{"compound": "Yb3Si5 on 4H-SiC(0001)", "method": "ML-DFT (r2SCAN)", "interface energy E_int [J m-2]": 1.99}
{"compound": "β-Al0.5Ga1.5O3/β-Al0.75In0.5Ga0.75O3 heterojunction, (−201) orientation, at the in-plane lattice constant of β-Al1.25In0.5Ga0.25O3", "method": "an ML model of a dielectric-dependent hybrid + spin-orbit coupling", "remark": "this method failed a lab check", "ΔEv (β-Al0.5Ga1.5O3 relative to β-Al0.75In0.5Ga0.75O3) [eV]": -0.26}
{"compound": "amorphous Si0.66As0.34", "method": "an ML model of a learned potential", "mass density [g/cm3]": 3.81}
{"compound": "cubic Sc3InS", "space_group": "No. 221", "method": "ML-DFT (r2SCAN)", "plasma frequency ωp [eV]": 2.88}